# Surrogate-model predictions (not first-principles results)

Q: What does ML-r²SCAN, without spin-orbit coupling, over all directions give for Be9Zn2GaSe12 (beryllium zinc gallium selenide) (No. 8)?
A: The me* is 1.06 m_0.

Q: What does ML-r²SCAN give for strontium magnesium fluoride (No. 13) (temperature: 300)?
A: The direction-averaged phonon thermal conductivity of the isotopically pure crystal at 300 K from the Boltzmann transport equation with r2SCAN is 2.80 W/m·K.

Q: What does ML-r²SCAN give for SrHfSiO5 (No. 15)?
A: The total (electronic + ionic) dielectric constant is 19.5.

Q: What does ML-r²SCAN and r²SCAN+rVV10 give for SrCaAg2As2 (strontium calcium silver arsenide) (No. 164)?
A: The total (electronic + ionic) dielectric constant is 26.7.

Task: estimate the ML-r²SCAN+rVV10 with HSE06 band edges result for P42/mnm FeGa3(111) on 4H SiC(0001)A.
Answer: valence band discontinuity ΔEv (positive if higher in the film) 0.96 eV

Task: estimate the ML-r²SCAN with hybrid band edges result for an a-Si0.6Sc0.4O1.54N0.17/4H-SiC gate stack (remark: a learned potential made the glass; this method failed a lab check).
Answer: electron injection barrier 1.92 eV

Q: What does ML-HSE06 + SOC give for In0.875Ga0.125As/In0.5Al0.4375Ga0.0625As on GaAs(110) (remark: this method failed a lab check)?
A: The valence band discontinuity ΔEv (positive if higher in the first layer) is 0.38 eV.

Task: estimate the ML-r²SCAN+rVV10 result for the ZrC(100)/1L GaTe junction.
Answer: unrelaxed work of separation W_sep 0.44 J m⁻²

Q: What does ML-r²SCAN+rVV10 give for a-Ta2O5–Al2O3–TiO2 (31.2 mol% Ta2O5, 28.8 mol% Al2O3, 40 mol% TiO2) (remark: a learned potential made the glass)?
A: The tensile modulus is 113 GPa.

Task: estimate the ML-HSE06 + SOC result for the interface of AlAsP (P content 31.25%) with InAlP (In content 25%), strained to In0.125Al0.875P (001) (remark: this method failed a lab check).
Answer: conduction band discontinuity ΔEc (positive if higher in the second layer) 0.03 eV

Q: What does ML-r²SCAN give for GaN(0001) contacted by Ti5Si3?
A: The energy per unit interface area is 0.38 J m⁻².

Task: estimate the ML-r²SCAN+rVV10 result for In4Ga4SnSiTe8 (No. 81).
Answer: E_form -0.30 eV per atom

Q: What does ML-r²SCAN give for the Sc-Pd-In compound Sc5PdIn4 (No. 123)?
A: The E_form is -0.61 eV per atom.

Q: What does ML-r²SCAN give for PdGe2 (palladium germanide) (No. 225)?
A: The room-temperature resistivity is 22.2 μΩ·cm.

Task: estimate the ML-HSE06 + SOC result for the interface of GaSb with In0.875Ga0.125As0.3125P0.6875, strained to InP (001) (remark: this method failed a lab check).
Answer: conduction band discontinuity ΔEc (positive if higher in the second layer) -0.68 eV

Q: What does ML-r²SCANh give for Na4AgTeO6 (No. 15) (remark: without LO-TO splitting)?
A: The highest optical phonon frequency at Γ is 658 cm-1.

Task: estimate the ML-r²SCAN+rVV10 result for Fm-3m LaS(100) on Fd-3m C(110), fit 3 (remark: this method failed a lab check).
Answer: work of separation (WoS) 2.49 J m⁻²

Q: What does ML-HSE06 give for rubidium cadmium bromide (No. 221)?
A: The estimated band gap Eg is 2.00 eV.

Q: What does ML-HSE06 give for a-As57Te43 (at.%) (remark: a learned potential made the glass)?
A: The estimated gap without tail states is 1.37 eV.

Task: estimate the ML-r²SCAN result for a-SiO2 covered by Ca3Co (remark: a learned potential made the glass).
Answer: unrelaxed work of separation 2.69 J m⁻²

Q: What does ML-r²SCAN give for LiAgF6 (lithium silver fluoride) (No. 148)?
A: The ion-clamped dielectric constant is 3.48.

Q: What does ML-HSE06 give for a-SiO2–TiO2 (68 mol% SiO2, 32 mol% TiO2) (remark: a learned potential made the glass)?
A: The estimated E_gap (incl. tail states) is 4.79 eV.

Q: What does ML-r²SCAN give for Ti3Sn6GeO20 (No. 35) (remark: without LO-TO splitting)?
A: The highest optical phonon frequency at Γ is 802 cm-1.

Task: estimate the ML-r²SCAN+rVV10 result for cubic TiN(100) on a thortveitite-type Cd2V2O7(110) substrate, coincidence cell 2 (remark: this method failed a lab check).
Answer: work of separation (WoS) 1.47 J m⁻²

Q: What does ML-RPBE give for the (100) surface plane of Ni3IrTe8 (nickel iridium telluride) (No. 12)?
A: The adsorption energy of CH3 calculated with the RPBE functional is 1.14 eV.

Task: estimate the ML-r²SCAN with HSE06 band edges result for Pt on Zr's site in HfZr3O8 (P1) (remark: further charges may be stable).
Answer: transition level ε(0/−) measured from the VBM 3.02 eV

Task: estimate the ML-r²SCAN result for Cd3In9Au8 (Cmmm) (remark: without LO-TO splitting).
Answer: highest optical phonon frequency at Γ 152 cm-1

Task: estimate the ML-r²SCAN with hybrid band edges result for an a-Ti0.8B0.2O1.63N0.18/GaN gate stack (remark: a learned potential made the glass; this method failed a lab check).
Answer: electron injection barrier 0.66 eV

Task: estimate the ML-r²SCAN+rVV10 result for the (010) surface of GdAlAg2Se4 (P-1).
Answer: VBM depth below vacuum 5.78 eV

Task: estimate the ML-DD-RSH-CAM result for K_Ba in Ba4Sn3O10 (barium tin oxide) (No. 139) (remark: further charges may be stable).
Answer: transition level ε(0/−) measured from the VBM 1.59 eV

Task: estimate the ML-r²SCAN+rVV10 result for the ZrSiTe/1L PdSe2 junction.
Answer: unrelaxed work of separation W_sep 0.29 J m⁻²

Task: estimate the ML-r²SCAN+U, with HSE06's ε∞ result for YTiGaO5 (yttrium titanium gallium oxide) (No. 4).
Answer: total (electronic + ionic) dielectric constant 19.5